Estimates, from a fitted model

Columns: ML-estimated lattice constant a [Å]; ML-estimated volume per atom V₀ [Å³]; ML-estimated thermal conductivity [W/(cm K)]
La2 P3 Zn6 (No. 189) = 7.2 19.26 0.0199
magnesium hexafluorostannate (MgSnF₆) (No. 148) = 5.30 13.46 0.062
Ba3 Ni1 O6 Pb1 (No. 167) = 9.1 16.14 0.0110
Fd-3m Li2B = 6.04 13.90 0.330
Mn1 Na2 O8 Ru2 Sr1 (No. 164) = 6.17 12.08 0.0251
I4/mmm K0.5Rb0.5Co2S2 = 3.92 19.41 0.0194
Ag1 Cs2 F6 Y1 (No. 225) = 8.9 19.34 0.0074
Hf₀.₀₉Ni₁.₀₆SnTi₀.₉₁ (No. 216) = 6.09 17.44 0.072
Ag3 N2 Na1 (No. 213) = 5.81 15.62 0.0179
P4mm ZnZrFe2O6 = 4.45 11.07 0.0427
I41md PrAl0.93Ge0.588Sn0.392 = 4.45 23.5 0.0226
Mg3 Ru1 (No. 185) = 6.01 18.42 0.205
P42/mnm Cs2VF6 = 7.5 19.61 0.0097
Ba3 Fe2 S9 W1 (No. 194) = 9.5 23.6 0.0087
As1 K3 N1 P3 S9 (No. 198) = 11.1 25.0 0.0087
Im-3m Ce4As6Ru7 = 5.82 18.01 0.0472